crystal & symmetry & method & bulk over shear modulus \\
\hline
Cd2SiSnS3O3 & P-1 & ML-r2SCAN meta-GGA & 2.10 \\
AcMg$_2$Cu & P$\bar{3}$m1 & ML-r2SCAN meta-GGA & 2.14 \\
AgGa$_5$Pd$_4$ & C2/m & ML-r2SCAN meta-GGA & 4.29 \\
SrMn$_6$As$_6$ & Imm2 & ML-r2SCAN meta-GGA & 1.69 \\
LaScBa$_4$Zn$_2$ & R$\bar{3}$m & ML-r2SCAN meta-GGA & 1.78 \\
LiNi$_2$VS$_4$ & P$\bar{4}$2m & ML-r2SCAN meta-GGA & 2.30 \\
CuCoAlS4 & P4122 & ML-r2SCAN meta-GGA & 2.49 \\
Cu3Ag3Te2Mo2Se4S2 & C2 & ML-r2SCAN meta-GGA & 2.26 \\